| formula | space group | method | remark | result |
|---|---|---|---|---|
| tetragonal TiFePd6 | P4/mmm | ML-r2SCAN | - | incompressibility 190 GPa |
| ZnTe (001)–RhSn2 interface | - | ML-r2SCAN with HSE06 band edges | this method failed a lab check | Ec − EF at the interface 1.27 eV |
| Zr2Ti2Al11Ag5 | P-62m | ML-r2SCAN | - | E_form -0.26 eV per atom |
| Ge0.74C0.03H0.23 glass (mass density 2.097 g cm⁻³) | - | ML-r2SCAN | a learned potential made the glass | ε(0) 18.4 |